Estimated by a model fitted to DFT

At the ML-estimated DFT-HSE06 level, Mn on Hf's site next to interstitial F in HfO2 (space group Pca21) shows an Eb (Mn_Hf⁺ + Fᵢ⁰ -> (Mn_Hf-Fᵢ)⁺, energy released on pairing) of 0.48 eV.
According to surrogate DFT-HSE06, the N-H pair (Nᵢ–Hᵢ) in monoclinic ZrO₂ has an Eb (Hᵢ⁻ + Nᵢ²⁻ -> (Hᵢ-Nᵢ)³⁻, energy released on pairing) of -0.13 eV.
According to surrogate DFT-HSE06, the vacancy-Zn pair (V_O–Zn_In) in bixbyite In₂O₃ (space group Ia-3, No. 206) has an Eb (neutral defects, energy released on pairing) of 3.15 eV.
According to surrogate DFT-HSE06, Cd on Ga's site next to interstitial Cu in wurtzite GaN (space group P63mc) has an Eb (neutral defects, energy released on pairing) of 3.54 eV.